These calculated values have been blurred a little, so none is exact

* wurtzite AlN, yttrium–gallium complex (Y_Al–Ga_Al): approximate HSE06 (remark: at or just beyond a band edge in HSE06) transition level below conduction band (0/-1) -0.28 eV
* β-Si3N4 (P63/m), Si on N's site next to a vacancy of N: approximate HSE06 transition level below conduction band (+1/0) 4.01 eV
* zinc-blende GaAs (F-43m), magnesium–gallium complex (Mg_Ga–Ga_As): approximate HSE06 transition level below conduction band (+3/0) 1.22 eV
* β-Ga2O3, vacancy–magnesium complex (Vac_O–Mg_Ga): approximate HSE06 transition level below conduction band (+1/-1) 0.95 eV
* cubic Y2O3 (Ia-3), Al on Y's site next to F on O's site: approximate HSE06 transition level below conduction band (+2/+1) 4.49 eV
* monoclinic HfO2, strontium–nitrogen complex (Sr_Hf–N_O): approximate HSE06 (remark: N_O–Sr_Hf(0) has rearranged away from the named sites; the host may rearrange around N_O–Sr_Hf(0)) transition level below conduction band (+2/0) 4.15 eV
* ordered Hf0.5Zr0.5O2 (Pc), vacancy–vacancy complex (Vac_O–Vac_Hf), alloy in an ordered configuration: approximate HSE06 (remark: v_Hf–v_O(-4) may not be converged; v_Hf–v_O(-6) may not be converged) transition level below conduction band (-4/-6) -0.02 eV
* 4H-SiC, carbon–arsenic complex (C_i–As_Si): approximate HSE06 transition level below conduction band (+2/+1) 2.48 eV
* m-ZrO2, calcium–aluminum complex (Ca_Zr–Al_Zr): approximate HSE06 (remark: the host may rearrange around Al_Zr–Ca_Zr(+1); a lower state of Al_Zr–Ca_Zr(+1) may be missing; the host may rearrange around Al_Zr–Ca_Zr(0)) transition level below conduction band (+1/0) 5.15 eV
* bixbyite In2O3 (Ia-3), Al on In's site next to C on O's site: approximate HSE06 (remark: Al_In–C_O(+6) may not be converged) transition level below conduction band (+6/+4) 1.28 eV
* theta-Al2O3 (C2/m), vacancy of Al next to interstitial H: approximate HSE06 transition level below conduction band (0/-1) 5.95 eV